Predictions of a model fitted to DFT for possibly hypothetical materials (not first-principles results).

We ran ML-HSE06 on Ca2TiS4 [Pbam] and found that its estimated least direct gap with spin-orbit coupling is 1.41 eV. We ran ML-r²SCAN+rVV10 on hexagonal Mg(10-11)/hexagonal V2GaC(10-10), coincidence cell 4 and found that its contact potential is -0.50 eV. When YLuGe [P63mc, No. 186] is calculated with ML-r2SCAN, the daylight through a 10 nm film is 25.3 %. When CsYSeS [P63mc, No. 186] is calculated with ML-r²SCAN+rVV10, the electron mass (along c) is 0.57 m_e. When Sr3Zn2O5 [Cmcm] is calculated with ML-r2SCAN, the net magnetic moment is 0.000 μB/atom. When Mg7Ti2CuGe2Pd3 [C2/m, No. 12] is calculated with ML-r2SCAN, the lowest plasma frequency is 1.79 eV. When SrSnCdO2Br2 [Cm] is calculated with ML-r2SCAN, the estimated band gap with spin-orbit coupling is 2.78 eV. When V2CrSi6 [C222, No. 21] is calculated with ML-r2SCAN, the universal anisotropy index is 0.032. When Mg3Ti2O7 [P-1, No. 2] is calculated with ML-r2SCAN, the net magnetic moment is 0.000 μB/atom. When La8ZnAl2 [Immm, No. 71] is calculated with ML-r2SCAN, the resistivity times mean free path along best axis is 18.8 ×10⁻¹⁶ Ω m². When RbCrPaS3 [Cmcm, No. 63] is calculated with ML-r2SCAN, the states at Fermi level with spin-orbit coupling is 0.400 per eV per atom. When AuGaSe2 [I-42m, No. 121] is calculated with ML-r²SCAN+rVV10, the hole mass (along c) is 0.56 m_e.